Machine-learning estimates, not calculations

1. cubic Ag<sub>2</sub>O(100)/rhombohedral MgAl<sub>2</sub>Se<sub>4</sub>(0001): estimated r2SCAN+rVV10 work of separation 0.55 J m-2
2. cubic SnF<sub>3</sub>(100)/tetragonal Rb<sub>2</sub>CaH<sub>4</sub>(001): estimated r2SCAN+rVV10 work of separation 0.88 J m-2
3. orthorhombic GeAsSe(001)/cubic C(100): estimated r2SCAN+rVV10 work of separation 0.47 J m-2
4. trigonal La<sub>2</sub>O<sub>2</sub>Se(0001)/rhombohedral TlErS<sub>2</sub>(0001): estimated r2SCAN+rVV10 work of separation 0.28 J m-2